Machine-learning estimates for real and hypothetical materials (not first-principles results)

ML-r²SCAN with HSE06 band edges run on BaMoN3 [C2/m, monoclinic], Mo_Ba center, at the allowed chemical potentials that minimize its formation energy (remark: further charges may be stable) finished: formation energy with Fermi level in mid gap = 2.78 eV
ML-r²SCAN with HSE06 band edges run on SrCuGaP2 [P21/c, monoclinic], Ge_P center, at the allowed chemical potentials that minimize its formation energy (remark: further charges may be stable) finished: formation energy with Fermi level in mid gap = 0.57 eV
ML-r²SCAN+rVV10 with HSE06 band edges run on Cu2MgSiTe3S [Cm], F on S's site, in the growth that favours it most (remark: further charges may be stable) finished: formation energy with Fermi level in mid gap = 2.21 eV
an ML model of the study of a defect (r²SCAN+rVV10, against HSE06's band edges) run on silicon [P21/m, monoclinic], O_i center (remark: further charges may be stable) finished: defect's formation energy in mid-gap, under the growth that favours it = 1.72 eV